Q: What does ML-r2SCAN+rVV10 give for melt-quenched amorphous Ta0.71Al0.29O1.37N0.56 (remark: a learned potential made the glass)?
A: The density ρ is 7.45 g/cm^3.